Surrogate-model predictions

We ran ML-predicted r2SCAN+rVV10 on Fm-3m Cu (100)/P63/mmc Mg (10-11) and found that its interfacial work of separation is 2.42 J/m².
We ran ML-predicted r2SCAN+rVV10 on Imma MgB7 (010)/Pnma LaScO3 (001) and found that its interfacial work of separation is 2.18 J/m².